Properties predicted by machine learning for known or invented materials (not first-principles results):

Calculations on the BiHg8O16Ru7(010) surface (space group C2/m) with ML-r²SCAN yield a surface energy of 0.4 J/m².
With ML-r²SCAN+rVV10, we obtain for I5Sb (space group P63/mmc) a hole mass of 1.3 m_e.